* Zr2Si3 in Pmmn: ML-r2SCAN imaginary part of the interband dielectric function at 3 eV 18.2